ML-r2SCAN+rVV10 predicts that orthorhombic Mo₃Ga₃Ge₂Bi in C222 has a net magnetization of 0.000 Bohr magnetons per atom.

ML-r2SCAN gives monoclinic ZnCa₂ in C2/m a net magnetization of 0.004 Bohr magnetons per atom.

ML-r2SCAN+rVV10 predicts that cubic LiCP in F4̄3m has a net magnetization of 0.000 Bohr magnetons per atom.

ML-r2SCAN predicts that hexagonal Ru₆WP in P6̄m2 has a net magnetization of 0.000 Bohr magnetons per atom.

ML-PBEsol predicts that orthorhombic In₂ZnYb in Cmcm has a net magnetization of 0.000 Bohr magnetons per atom.

ML-r2SCAN+rVV10 gives CaLa2HfAs4 in P2/m a net magnetization of 0.000 Bohr magnetons per atom.

ML-r2SCAN+rVV10 predicts that Sn10O12Br4CuN2 in C2/c has a net magnetization of 0.001 Bohr magnetons per atom.

ML-r2SCAN+rVV10 gives monoclinic CrAsS₄ in C2/m a net magnetization of 0.001 Bohr magnetons per atom.

ML-r2SCAN+rVV10 gives orthorhombic GaAgK₂As₂ in Ibam a net magnetization of 0.000 Bohr magnetons per atom.

ML-r2SCAN gives rhombohedral HfTiGaB₆ in R3m a net magnetization of 0.000 Bohr magnetons per atom.

ML-r2SCAN predicts that Zr2RuSi in Amm2 has a net magnetization of 0.000 Bohr magnetons per atom.

ML-r2SCAN+rVV10 predicts that rhombohedral Ca₃P₂ in R3̄c has a net magnetization of 0.000 Bohr magnetons per atom.

ML-r2SCAN predicts that rhombohedral S₂Ni₁₆Al in R3m has a net magnetization of 0.375 Bohr magnetons per atom.

ML-r2SCAN predicts that tetragonal PbAgAlMg₃ in P4̄2m has a net magnetization of 0.000 Bohr magnetons per atom.

ML-r2SCAN+U predicts that tetragonal KCsO in I4₁/acd has a net magnetization of 0.000 Bohr magnetons per atom.

ML-OFR2 gives orthorhombic IrNiGe in Pnma a net magnetization of 0.000 Bohr magnetons per atom.

ML-r2SCAN predicts that hexagonal Sc₅P₃ in P6₃/mcm has a net magnetization of 0.004 Bohr magnetons per atom.

ML-r2SCAN+U gives perovskite CrGdO₃ a net magnetization of 0.000 Bohr magnetons per atom.

ML-r2SCAN predicts that monoclinic IrTa₂Si₂ in C2/m has a net magnetization of 0.000 Bohr magnetons per atom.

ML-r2SCAN gives trigonal BiLiSe₂ in P3̄m1 a net magnetization of 0.000 Bohr magnetons per atom.

ML-r2SCAN+rVV10 gives Ag2BeIrO4 in I-4 a net magnetization of 0.001 Bohr magnetons per atom.

ML-r2SCAN gives trigonal AlZn₂Ti₆ in P3̄m1 a net magnetization of 0.001 Bohr magnetons per atom.

ML-r2SCAN+U predicts that triclinic Mn₃Ni₃Li₄O₁₂ in P1̄ has a net magnetization of 0.379 Bohr magnetons per atom.

ML-r2SCAN+U+rVV10 gives monoclinic Ni₈H₄O₁₃ in Cm a net magnetization of 0.003 Bohr magnetons per atom.